Surrogate-model predictions

The selenium–molybdenum complex (Se_O–Mo_Ge) in hexagonal GeO2 was studied in surrogate HSE06 (remark: shallow levels aren't counted), where its ε(+/2+) − Ev equals 2.52 eV.
The chromium–hafnium complex (Cr_i–Hf_Ga) in monoclinic Ga2O3 was studied in surrogate HSE06 (remark: shallow levels aren't counted), where its ε(2+/3+) − Ev equals 2.36 eV.